Approximate values: calculated results with some random noise added.

Property: transition level below conduction band (+3/+2); system: the vacancy–C complex (V_O–C_O) in HfZrO4 (No. 7, atomically ordered alloy); approximate HSE06 value: 2.90 eV.
At the approximate HSE06 + spin-orbit coupling level, the shift of the electron barrier for the As-for-Si substitution at plane 3, site 4 (4-fold coordinated by Si) in a-Ti0.50Si0.50-on-Si contact sample 15 is -0.56 eV.
Approximate r²SCAN (VASP, relaxed) segregation energy from the bulk for the Sb-for-Si substitution at plane 4, site 1 (4-fold coordinated by Si) in a-Ti0.50Si0.50-on-Si contact sample 11: -0.10 eV.
Modelling the F–Si complex (F_i–Si_Ga) in InGaZnO4 (No. 10, atomically ordered alloy) (remark: Si_Ga–F_i(+2) can rearrange into a lower defect; Si_Ga–F_i can rearrange into a lower defect; the host may rearrange around Si_Ga–F_i(+2)) with approximate PBE0, one finds that the transition level above valence band (+2/+1) is about 0.78 eV.
